Machine-learning estimates, not calculations

compound, functional, remark, separation work [J/m2]
CuAu (101) on a Pd2Si (0001) substrate, ML-predicted r²SCAN+rVV10, "this method has passed no lab check, and failed one on pairs that react", 2.58